At the ML-r2SCAN+rVV10 level, the Al$_2$HfS$_5$(1 1 0) surface [Cmc2$_1$, no. 36] shows an IP of 6.54 eV.